A fitted model's guesses for materials that may not exist (not simulated directly):

At the ML-r²SCAN with HSE06 band edges level, a substitutional In impurity at the Cd site in Hg₂CdZnS₄ [I4̄2m] (under the most favorable growth conditions for the defect) (remark: further charges may be stable) shows a formation energy with Fermi level in mid gap of -0.4 eV.

According to ML-r²SCAN+rVV10 with HSE06 band edges, Im-3m V(100) on F-43m InAs(110) (remark: this method failed a lab check) has an electron barrier of -0.3 eV.

According to ML-r²SCAN+rVV10, amorphous Ta36Ti34Si16Ba14 oxide (remark: a learned potential made the glass) has a density of 5.5 g/cm³.

At the ML-r²SCAN+rVV10 level, amorphous indium gallium tin oxide (Ga/(In+Ga+Sn) = 0.27, Sn/(In+Ga+Sn) = 0.18) (remark: a learned potential made the glass) shows a formation energy of -1.8 eV/atom.

At the ML-r²SCAN+rVV10 level, amorphous gallium zinc indium oxide (Zn/(Ga+Zn+In) = 0.19, In/(Ga+Zn+In) = 0.16) (remark: a learned potential made the glass) shows a density of 5.6 g/cm³.

According to ML-r²SCAN, K₂SnZr₂O₆ [P3̄m1] has a hole mass of 1.2 m_e.

According to ML-GGA-PBEsol, CaTa₈Zn₁₃Ga₂GeMo [Cmmm] has an estimated band gap of 0.0 eV.

At the ML-r²SCAN level, amorphous Al₀.₆₃As₀.₂₂Ge₀.₁₅ (remark: a learned potential made the glass) shows a static dielectric constant of 15.

According to ML-r²SCAN, quasi-harmonic to first order, AlTi₃N₄ [Pm3̄m] has a mean linear thermal expansion at 300 K by r2SCAN of 8 10⁻⁶/K.

According to ML-r²SCAN+rVV10 with HSE06 band edges, the VSe₂/h-BN monolayer junction (remark: this method failed a lab check) has an electron barrier of 3.9 eV.

At the ML-r²SCAN level, CsAu2Zn2 [I4/mmm] shows a plasma frequency of 5.1 eV.

At the ML-r²SCAN+rVV10 level, monolayer HfSe2 on Mg(0001) shows a unrelaxed work of separation of 0.6 J/m².

According to ML-RPBE, the (21̄1̄1) facet of Zr₆C [P3̄1m] has an adsorption energy of O by RPBE of -3.4 eV.

According to ML-r²SCAN, a dilute S solute in Co [Fm-3m] has a heat of solution from its element of 0.7 eV.

According to ML-HSE06 + SOC, a Zn₀.₅₆₂₅Cd₀.₄₃₇₅Se/In₀.₉₃₇₅Ga₀.₀₆₂₅P heterostructure on a (110) InP substrate (remark: this method failed a lab check) has a hole barrier from the first layer into the second of -0.4 eV.

At the ML-r²SCAN level, BaCuI₄ [Cmc2₁] (remark: without LO-TO splitting) shows a highest zone-center phonon of 173 cm-1.

At the ML-r²SCAN level, Ge₂Rh₂AuSe₅ [C2/m] shows a plasma frequency of 2.1 eV.

According to ML-r²SCAN+rVV10, a CuAl2-type FeSn₂ (100)/hexagonal close-packed Lu (101̄1) stack (remark: this method failed a lab check) has a work of separation of 3.0 J/m².

According to ML-r²SCAN, Al₁₂ZnAg₃ [P4/mmm] has a formation energy of 0.0 eV/atom.

At the ML-r²SCAN+rVV10 level, HgHBr₂ [C2/m] shows a hole mass of 1.3 m_e.

According to ML-r²SCAN, K₄As₄O₁₂·2H₂O [P1̄] has an electron effective mass of 0.6 m_e.

According to ML-r²SCAN, the (100) facet of Y₆Ag₅ [Immm] has a work function of 3.3 eV.

According to ML-r²SCAN, BaSr₃Ti₈Ir₈ [P4/nmm] has a bulk modulus of 61 GPa.

According to ML-r²SCAN+rVV10 with HSE06 band edges, H on S's site in RbYS2 [R-3m] (remark: further charges may be stable) has a transition level above valence band (+1/0) of 2.7 eV.